* K2MnZr2Se6 (C2/m, no. 12): ML-r2SCAN+rVV10 volume per atom 27.5 Å^3/atom
* MgSb2F12 (P-1, no. 2): ML-r2SCAN+rVV10 and r2SCAN electron polaron coupling constant α 3.57
* Ag2RhF6 (P42/mnm): ML-r2SCAN rms band velocity at the Fermi level 0.86 ×10⁵ m/s
* ZrMnC (P3m1, no. 156): ML-r2SCAN average interband dielectric loss factor ε″ over the 800–2500 nm band 29.8
* TiV2O7 (Pa-3, no. 205): ML-r2SCAN electron polaron coupling constant α 2.22
* MgSe3O9 (Cc, no. 9): ML-r2SCAN shifted to the HSE06 gap maximum theoretical PV efficiency for a 0.5-micrometer-thick absorber (direct absorption only) 0.0 %
* CaCrF6 (R-3, no. 148): ML-r2SCAN+U theoretical density 2.94 g/cc
* La2IrSn2 (C2/m, no. 12): ML-r2SCAN imaginary dielectric function ε2 (interband only) at 0.75 eV 29.0
* Sn3Ge5S12 (P2_1, no. 4): ML-r2SCAN longitudinal e_max 0.41 C m⁻²
* Ta6Ga3Cu9O11 (Cm): ML-r2SCAN zero-point vibrational energy 51.9 meV per atom
* Te17S12 (P1, no. 1): ML-r2SCAN+rVV10 energy offset of the second conduction band from the first 0.07 eV
* Ni15CuAl4 (P4/mmm, no. 123): ML-r2SCAN FM stabilisation energy against the most favourable competing order 16 meV per magnetic atom
* interface of CdxMg1−xSe (x = 0.875) with MgSe1−xTex (x = 0.25), strained to InP (001): ML-HSE06 + spin-orbit coupling predicted band gap Eg of MgSe0.75Te0.25 2.76 eV
* Cu2InAlTe4 (Cmcm, no. 63): ML-r2SCAN phonon free energy at 200 K -9.7 meV per atom
* stannite CuZn2InSe4, indium antisite on the zinc site: ML-HSE06 (remark: further charges may be stable) donor ionization energy (+/0) 0.02 eV
* Sc4RhZn (P4/mmm, no. 123): ML-r2SCAN ε1 at 633 nm -2.9